Machine-learning estimates, not calculations

## polar orthorhombic HfO2, P on Hf's site next to Re on Hf's site
ML-predicted HSE06 results
remark: shallow levels aren't counted
-1/-2 level below the conduction band minimum: 1.37 eV

## wurtzite GaN, single N vacancy immediately neighbouring a vacancy on the N sublattice
estimated HSE06 results
remark: shallow levels aren't counted
+2/+1 transition level relative to the CBM (downward): 0.8 eV

## zinc-blende GaAs [F-43m], Ga occupying one As site in the first coordination shell of interstitial Cl
ML-HSE06 results
remark: shallow levels aren't counted
charge transition level (+1/0) below the conduction band minimum: 1.04 eV

## bixbyite In2O3, Ca on In's site next to interstitial K
estimated HSE06 results
remark: shallow levels aren't counted
ε(+1/0) measured down from the conduction band edge: 2.25 eV